These calculated values have been blurred a little, so none is exact

Ir (Fm-3m), Re migration by the vacancy mechanism, fcc, on Ir's site, paired with a vacancy of Ir
functional: approximate DFT (r2SCAN)
ΔEm for 3D migration: 3.2 eV

zinc-blende aluminium arsenide (F4̄3m, #216), C_As-O_As pair
functional: approximate hybrid DFT (HSE06)
Eb (C_As′ + O_As′ → (C_As–O_As)′′, positive = bound): -0.21 eV

alpha-gallium(III) nitride, F_N-Mn_Ga pair
functional: approximate hybrid DFT (HSE06)
Eb (neutral pair from neutral constituents, positive = bound): 2.16 eV

cuprite (dicopper oxide), N_O-Na_Cu pair
functional: approximate hybrid DFT (HSE06)
Eb (Fermi energy at the conduction band edge, positive = bound): -1.05 eV

low quartz (silicon dioxide), F_O-Hᵢ pair
functional: approximate hybrid DFT (HSE06)
remark: the host may rearrange around F_O(0)
Eb (neutral pair from neutral constituents, positive = bound): 3.96 eV

β-gallia (C2/m, #12), vacancy-assisted diffusion of substitutional S on O sites, q=+2
functional: approximate hybrid DFT (HSE06)
migration barrier along [0 1 0]: 2.4 eV

sinoite (disilicon dinitride oxide), V_O-V_Si pair
functional: approximate hybrid DFT (HSE06)
remark: v_Si can rearrange into a lower defect
Eb (neutral pair from neutral constituents, positive = bound): 3.06 eV

wurtzite aluminium nitride, Hf_Al-Y_Al pair
functional: approximate hybrid DFT (HSE06)
Eb (Fermi energy at mid-gap, positive = bound): 0.21 eV

β-trisilicon tetranitride, P_Si-Si_N pair
functional: approximate hybrid DFT (HSE06)
remark: some electrons of P_Si–Si_N(-3) may be the host's own; some electrons of P_Si–Si_N(-4) may be the host's own; P_Si–Si_N(-4) may not be converged; P_Si–Si_N can rearrange into a lower defect; the host may rearrange around P_Si–Si_N(-4)
charge-state transition level (3-/4-) referenced to the VBM: 5.9 eV

monoclinic zirconium oxide, Al_Zr-Cl_O pair
functional: approximate hybrid DFT (HSE06)
remark: the host may rearrange around Al_Zr–Cl_O(+4)
charge-state transition level (4+/0) referenced to the VBM: 0.73 eV

o-hafnium dioxide (Pca2₁, #29), V_O-V_O pair
functional: approximate hybrid DFT (HSE06)
Eb (V_O• + V_O• → (V_O–V_O)••, positive = bound): 0.47 eV

cubic diamond (carbon), Mg_C-Sn_C pair
functional: approximate hybrid DFT (HSE06)
charge-state transition level (-/2-) under the CBM: 0.25 eV